Machine-learning estimates, not calculations

{"compound": "Co2MnSn(100) (Fm-3m) on MoTe2(001) (P2_1/m)", "method": "surrogate r2SCAN+rVV10", "work of separation [J/m²]": 1.8}
{"compound": "Pt2Si3(0001) (P6_3/mmc) on Er(0001) (P6_3/mmc)", "method": "surrogate r2SCAN+rVV10", "work of separation [J/m²]": 3.7}
{"compound": "HoTl(110) (Pm-3m) on TiRu(110) (Pm-3m)", "method": "surrogate r2SCAN+rVV10", "work of separation [J/m²]": 3.1}
{"compound": "PrMg(110) (Pm-3m) on MoO2(100) (P2_1/c)", "method": "surrogate r2SCAN+rVV10", "work of separation [J/m²]": 2.8}